Estimates for ideal, clean interfaces

With ML-estimated r²SCAN+rVV10, we obtain for orthorhombic RuB₂(100) with a rhombohedral Zr₃O(101̄1) overlayer a work of separation (WoS) of 4.3 J/m².

With ML-estimated r²SCAN+rVV10, we obtain for trigonal Sb₂Te(0001) with a cubic Nb₃Pt(111) overlayer a work of separation (WoS) of 2.7 J/m².